Calculated results with some random noise added

| compound | space group | system | method | remark | result |
|---|---|---|---|---|---|
| wurtzite AlN | - | H_i-H_i pair | approximate HSE | - | charge-state transition level (+2/0) referenced to the VBM 2.79 eV |
| C | Fd-3m | Ge on C's site next to S on C's site | approximate HSE | - | charge-state transition level (0/-1) referenced to the VBM 4.7 eV |
| alpha-quartz SiO2 | P3221 | C on O's site next to Ga on Si's site | approximate HSE | C_O–Ga_Si(-3) may not be converged; C_O–Ga_Si can rearrange into a lower defect | charge-state transition level (-2/-3) referenced to the VBM 6.5 eV |
| 4H-SiC | P6_3mc, #186 | O_C-As_Si pair | approximate HSE | - | charge-state transition level (+3/+2) referenced to the VBM 0.48 eV |
| wurtzite GaN | P6_3mc, #186 | Cd_Ga-C_N pair | approximate HSE | C_N–Cd_Ga(+4) may not be converged | charge-state transition level (+4/+2) referenced to the VBM 0.69 eV |
| monoclinic HfO2 | - | N_i-F_O pair | approximate HSE | F_O–N_i(-2) can rearrange into a lower defect; F_O–N_i can rearrange into a lower defect; at or just beyond a band edge in HSE06 | charge-state transition level (-2/-4) referenced to the VBM 5.58 eV |
| hafnon (HfSiO4) | - | P_Si-B_Si pair | approximate HSE | - | charge-state transition level (0/-2) referenced to the VBM 6.13 eV |
| α-Al2O3 | R-3c | N on O's site next to Si on Al's site | approximate HSE | - | charge-state transition level (+2/+1) referenced to the VBM 0.97 eV |
| 2H-WSe2 | - | P_Se-O_Se pair | approximate HSE | - | charge-state transition level (0/-1) referenced to the VBM 0.64 eV |
| α-Ge | - | S_Ge-Ga_Ge pair | approximate HSE | - | charge-state transition level (0/-1) referenced to the VBM 0.72 eV |
| beta-Si3N4 | - | Va_N-Al_Si pair | approximate HSE | - | charge-state transition level (+2/0) referenced to the VBM 1.38 eV |
| Si-I | - | F_i-Au_Si pair | approximate HSE | - | charge-state transition level (+1/0) referenced to the VBM 0.2 eV |
| ZrHfO4 | Pc, #7 | Va_Zr, ordered alloy phase | approximate HSE | v_Zr can rearrange into a lower defect | charge-state transition level (-2/-4) referenced to the VBM 1.98 eV |